Estimates only: a machine-learned model predicted what each named method would give, and no value below is a calculation or measurement. Some random noise has been added.

[surrogate HSE06] The defect-defect binding energy for SiGe, ordered as zinc blende (the real alloy is random) with one H atom in place of a host Ge atom sitting right next to substitutional Zn on the Ge site (remark: all defects neutral) is 1.1 eV.
The predicted interfacial dopant segregation energy for interstitial Zr at the interface of Y2In on Si(111) (remark: an idealized interface), using surrogate r2SCAN, is -3.1 eV.
Checked the surrogate HSE06 pair binding energy for a defect pair in AlAs with one Sb atom in place of a host Al atom next to Sb occupying one As site (remark: all defects neutral) and got 1.0 eV.
For the pair binding energy (neutral charge states, negative if unbound) of the 1NN complex of P at a site normally held by Si with a substitutional Y atom in Si (Fd-3m), surrogate HSE06 yields 2.17 eV.
The entry for a single Al interstitial held at the dopant-decorated vacancy Si2V in germanium (remark: all defects neutral) records the surrogate HSE06 interstitial-to-cluster binding energy as about 6.0 eV.
Surrogate r2SCAN+rVV10 film-substrate work of separation (including relaxation, with the impurity remaining on the surface where it is more stable) for NiAl(110) in contact with ζ-Fe2N-type Mo2C(111) across an interface containing a sheet density of 5.1e14 H atoms per cm² (remark: this method has passed no lab check, and failed one on pairs that react): about 2.43 J/m².
Surrogate HSE06 binding energy (drop in energy from two distant neutral defects to one neutral pair) for germanium containing an extra Zr atom between lattice sites and an extra Co atom between lattice sites as nearest neighbours: about 1.86 eV.
The surrogate HSE06 functional places the defect-pair binding energy (all species neutral, positive for attraction) for a pair of adjacent defects in Ge (Fd-3m) comprising one Li atom in an interstitial position and a single N interstitial at 1.5 eV.
Modelling P on the Si sublattice at the Si(110) face beneath a layer of Ta (remark: an idealized interface) with surrogate r2SCAN, one finds that the segregation energy (final minus initial energy as the dopant leaves the semiconductor interior for the best interface site) is about -1.2 eV.
Method: surrogate HSE06; property: trap binding energy (last interstitial only, all species neutral, positive if trapped); structure: the complex formed when an interstitial Ni atom joins a vacancy decorated with four P on adjacent substitutional sites in Ge; value: about 3.25 eV.
In the case of the 1NN complex of one Sc atom in an interstitial position with P on the O sublattice in β-Ga2O3, the pair binding energy (energy of the isolated neutral defects minus that of the neutral pair) from surrogate HSE06 is 1.51 eV.
Modelling the Pt_Hf substitutional defect paired with Te occupying one O site at nearest-neighbour distance in Hf0.5Zr0.5O2 in hafnia's polar orthorhombic form, with Hf and Zr in alternate (001) planes with surrogate HSE06, one finds that the pairing energy (isolated neutral defects minus neutral pair, positive if bound) is 1.62 eV.
